Machine-learning estimates for known or invented materials (not calculations).

Formula & Space group & Method & Plasma frequency [eV] \\
\hline
BaRuGe & P4/nmm, tetragonal & ML-r2SCAN meta-GGA & 1.28 \\
Y₂FeZr₉ & I4mm, tetragonal & ML-r2SCAN meta-GGA & 2.53 \\